Surrogate-model predictions

1. half-Heusler ZrCoBi(110) with a hexagonal ZrB2(10-11) overlayer: ML-predicted r²SCAN+rVV10 (remark: this method failed a lab check: work of separation) work of separation 2.86 J/m²
2. tetragonal Mo5Ge3(110) with a TaN(11-20) [P-6m2] overlayer: ML-predicted r²SCAN+rVV10 work of separation 3.67 J/m²
3. P4/mmm MnPt(101) on P4/mmm NbIr(101): ML-predicted r²SCAN+rVV10 work of separation 4.44 J/m²
4. P63/mmc Ti2AlN(0001) on P63mc BeO(10-10): ML-predicted r²SCAN+rVV10 (remark: this method failed a lab check: work of separation) work of separation 1.64 J/m²